Predictions of a model fitted to DFT for known or invented materials.

formula	space group	theory	v_l [km/s]
rhombohedral Sc2InAu4Al	R-3m	ML-r2SCAN meta-GGA	3.59
monoclinic Al2GeO5	P2_1	ML-r2SCAN meta-GGA	8.57
tetragonal Lu8CoCu7Si16Pt8	I-4m2	ML-r2SCAN meta-GGA	4.79
tetragonal Zr2RhPdCu2In2	P-4m2	ML-r2SCAN meta-GGA	4.70
Ta2Ni21B6	Fm-3m	ML-r2SCAN meta-GGA	6.35
tetragonal ScTiGa2	P4/mmm	ML-r2SCAN meta-GGA	5.63
tetragonal V2PtRu3	P4/mmm	ML-r2SCAN meta-GGA	6.01
Ti2PtAl8	P4/mmm	ML-r2SCAN meta-GGA	6.67
rhombohedral BaAlIn7O13	R3	ML-r2SCAN meta-GGA	5.99
tetragonal Ba2Au4SnGe3	P-4m2	ML-r2SCAN meta-GGA	3.34
Mg2ZnMoN4	Cc	ML-r2SCAN meta-GGA	7.06
monoclinic Au4SnBiSe2	P2/m	ML-r²SCAN+rVV10	2.93
WNiC4	P-6m2	ML-r2SCAN meta-GGA	7.82
Zr3Sc4Mn6Si8Pb9	Pmmm	ML-r2SCAN meta-GGA	4.12
monoclinic CaBi3Y2Se6	C2/m	ML-r²SCAN+rVV10	3.40
Y4SGeAs2	P-6m2	ML-r2SCAN meta-GGA	5.38
tetragonal Th2In	I4/mcm	ML-r2SCAN meta-GGA	3.21
tetragonal Hf3Tc2In	P4/mmm	ML-r2SCAN meta-GGA	4.51
Hf2Ni21B6	Fm-3m	ML-r2SCAN meta-GGA	6.24
orthorhombic CsHgO	Cmce	ML-r2SCAN meta-GGA	2.21
rhombohedral Eu2Pd2Rh	R-3m	ML-r²SCAN+rVV10	3.55
orthorhombic Sc3Pd4As4	Immm	ML-r2SCAN meta-GGA	4.96
tetragonal FeCuC	P4	ML-r2SCAN meta-GGA	6.07
OsNiPt2	P4/mmm	ML-r2SCAN meta-GGA	4.85